crystal; functional; interfacial energy γ [J/m^2]
Pt7Cu on ZnO(0001); ML-r2SCAN; 1.39